Rough figures, taken from calculations and perturbed at random

Crystal	Case	Functional	Ε(0/-2) − E_V [eV]
monoclinic HfO2	Nb-on-Hf substitution directly beside Sn occupying one Hf site	approximate HSE06	4.77